Surrogate-model predictions

| Compound | System | Method | Remark | Result |
|---|---|---|---|---|
| polar orthorhombic HfO2 | La on Hf's site next to interstitial O | surrogate HSE06 | shallow levels aren't counted | ε(+2/+1) − E_V 0.61 eV |
| 4H-SiC | complex of Bi at a C site and a F interstitial | estimated HSE06 | shallow levels aren't counted | 0/-2 level below the conduction band minimum 0.1 eV |
| θ-Al2O3 | 1NN complex of Ta at a site normally held by Al with the Ba-on-Al substitution | surrogate HSE06 | - | energy gain upon Ba_Al(-1) + Ta_Al(+1) → Ba_Al–Ta_Al(0) 0.75 eV |